Within an ML model of the study of adsorption in HSE06 (starting from r2SCAN+rVV10's structures), a (0 1 1)-oriented surface of Mo<sub>6</sub>La<sub>2</sub>S<sub>9</sub> (space group P-1, #2) is found to have a HSE06 adsorption energy of S of -0.39 eV. Within ML-r2SCAN, a (01-15)-oriented surface of Ga<sub>2</sub>Zr<sub>2</sub>Na (space group R-3m, #166) is found to have a workfunction of 3.60 eV.